Estimates from a network trained on simulations for possibly hypothetical materials (not simulated directly)

* glassy TaAlON (26 at.% Ta, 10.1 at.% Al, 31.3 at.% O and 32.6 at.% N): ML-r2SCAN with HSE06's shift (remark: a learned potential made the glass; this method failed a lab check) predicted Tauc gap 3.29 eV
* amorphous Si50Al50 oxide: ML-r2SCAN with HSE06's shift (remark: a learned potential made the glass; this method failed a lab check) predicted Tauc gap 6.28 eV
* glassy Ge–As–Te (37 at.% Ge, 29 at.% As and 34 at.% Te): ML-r2SCAN with HSE06's shift (remark: a learned potential made the glass; this method failed a lab check) predicted Tauc gap 0.45 eV
* glassy Se–S (41 at.% Se and 59 at.% S): ML-r2SCAN with HSE06's shift (remark: a learned potential made the glass; this method failed a lab check) predicted Tauc gap 1.95 eV
* glassy Ge–As–Te (29 at.% Ge, 35 at.% As and 36 at.% Te): ML-r2SCAN with HSE06's shift (remark: a learned potential made the glass; this method failed a lab check) predicted Tauc gap 0.56 eV
* glassy aluminum lanthanum hafnium oxide (La/(Al+La+Hf) = 0.27, Hf/(Al+La+Hf) = 0.06): ML-r2SCAN with HSE06's shift (remark: a learned potential made the glass; this method failed a lab check) predicted Tauc gap 6.02 eV
* glassy lanthanum silicon boron oxide (Si/(La+Si+B) = 0.19, B/(La+Si+B) = 0.1): ML-r2SCAN with HSE06's shift (remark: a learned potential made the glass; this method failed a lab check) predicted Tauc gap 5.50 eV
* glassy aluminum hafnium oxide (Hf/(Al+Hf) = 0.23): ML-r2SCAN with HSE06's shift (remark: a learned potential made the glass; this method failed a lab check) predicted Tauc gap 5.92 eV
* glassy tin magnesium tungsten oxide (Mg/(Sn+Mg+W) = 0.26, W/(Sn+Mg+W) = 0.15): ML-r2SCAN with HSE06's shift (remark: a learned potential made the glass; this method failed a lab check) predicted Tauc gap 3.47 eV
* amorphous Ta70Hf30 oxide: ML-r2SCAN with HSE06's shift (remark: a learned potential made the glass; this method failed a lab check) predicted Tauc gap 4.74 eV
* glassy titanium silicon tantalum oxide (Si/(Ti+Si+Ta) = 0.31, Ta/(Ti+Si+Ta) = 0.3): ML-r2SCAN with HSE06's shift (remark: a learned potential made the glass; this method failed a lab check) predicted Tauc gap 4.43 eV
* glassy aluminum yttrium silicon oxide (Y/(Al+Y+Si) = 0.21, Si/(Al+Y+Si) = 0.06): ML-r2SCAN with HSE06's shift (remark: a learned potential made the glass; this method failed a lab check) predicted Tauc gap 5.90 eV
* amorphous Al57B31Ca12 oxide: ML-r2SCAN with HSE06's shift (remark: a learned potential made the glass; this method failed a lab check) predicted Tauc gap 6.28 eV
* glassy niobium tantalum oxide (Nb0.66Ta0.34O2.5): ML-r2SCAN with HSE06's shift (remark: a learned potential made the glass; this method failed a lab check) predicted Tauc gap 4.22 eV
* glassy hafnium aluminum yttrium oxide (Al/(Hf+Al+Y) = 0.34, Y/(Hf+Al+Y) = 0.06): ML-r2SCAN with HSE06's shift (remark: a learned potential made the glass; this method failed a lab check) predicted Tauc gap 5.66 eV
* glassy Ge–As–Se (35 at.% Ge, 6 at.% As and 59 at.% Se): ML-r2SCAN with HSE06's shift (remark: a learned potential made the glass; this method failed a lab check) predicted Tauc gap 1.36 eV
* amorphous Zr48Ni44Al8 oxide: ML-r2SCAN with HSE06's shift (remark: a learned potential made the glass; this method failed a lab check) predicted Tauc gap 4.66 eV
* glassy Ge–Te–Se (37 at.% Ge, 28 at.% Te and 35 at.% Se): ML-r2SCAN with HSE06's shift (remark: a learned potential made the glass; this method failed a lab check) predicted Tauc gap 0.81 eV
* glassy HfLuON (24.9 at.% Hf, 13.4 at.% Lu, 45.7 at.% O and 16.1 at.% N): ML-r2SCAN with HSE06's shift (remark: a learned potential made the glass; this method failed a lab check) predicted Tauc gap 3.76 eV
* glassy Zn–Ga–Se (30 at.% Zn, 23 at.% Ga and 47 at.% Se): ML-r2SCAN with HSE06's shift (remark: a learned potential made the glass; this method failed a lab check) predicted Tauc gap 1.75 eV
* amorphous Nb23Sb12Sn6Se59: ML-r2SCAN with HSE06's shift (remark: a learned potential made the glass; this method failed a lab check) predicted Tauc gap 1.46 eV
* amorphous Nb89Ni11 oxynitride with 12% N: ML-r2SCAN with HSE06's shift (remark: a learned potential made the glass; this method failed a lab check) predicted Tauc gap 3.60 eV
* glassy yttrium hafnium oxide (Hf/(Y+Hf) = 0.38): ML-r2SCAN with HSE06's shift (remark: a learned potential made the glass; this method failed a lab check) predicted Tauc gap 5.45 eV
* amorphous Ge12Si22Te66: ML-r2SCAN with HSE06's shift (remark: a learned potential made the glass; this method failed a lab check) predicted Tauc gap 0.87 eV
* glassy zirconium titanium oxide (Zr0.68Ti0.32O2): ML-r2SCAN with HSE06's shift (remark: a learned potential made the glass; this method failed a lab check) predicted Tauc gap 4.34 eV
* glassy AlGeON (29.1 at.% Al, 13.7 at.% Ge, 29.8 at.% O and 27.5 at.% N): ML-r2SCAN with HSE06's shift (remark: a learned potential made the glass; this method failed a lab check) predicted Tauc gap 3.88 eV
* amorphous Cu45Si28Mg27 oxide: ML-r2SCAN with HSE06's shift (remark: a learned potential made the glass; this method failed a lab check) predicted Tauc gap 3.92 eV
* amorphous Ga16Ge7Si77: ML-r2SCAN with HSE06's shift (remark: a learned potential made the glass; this method failed a lab check) predicted Tauc gap 1.25 eV
* amorphous La95Ti5 oxide: ML-r2SCAN with HSE06's shift (remark: a learned potential made the glass; this method failed a lab check) predicted Tauc gap 4.76 eV
* amorphous Hf48Ti34Si18 oxide: ML-r2SCAN with HSE06's shift (remark: a learned potential made the glass; this method failed a lab check) predicted Tauc gap 4.33 eV
* glassy Ge–Si–Te–S (30 at.% Ge, 35 at.% Si, 13 at.% Te and 22 at.% S): ML-r2SCAN with HSE06's shift (remark: a learned potential made the glass; this method failed a lab check) predicted Tauc gap 0.89 eV
* glassy SiAlON (24.1 at.% Si, 15.4 at.% Al, 39.4 at.% O and 21.2 at.% N): ML-r2SCAN with HSE06's shift (remark: a learned potential made the glass; this method failed a lab check) predicted Tauc gap 5.41 eV